Within ML-DFT-r2SCAN, the (110) surface of ScN [F-43m] is found to have a specific surface energy of 1.85 J m⁻². Within ML-DFT-r2SCAN, the (100) surface of Y4NiBi [P21/m] is found to have a specific surface energy of 0.90 J m⁻². the O8Sn3Zr(010) surface [Immm] was studied in ML-DFT-r2SCAN, where its specific surface energy equals 1.29 J m⁻². Within ML-DFT-r2SCAN, the ScSi3Zr2(041) surface [Cmcm] is found to have a specific surface energy of 1.60 J m⁻².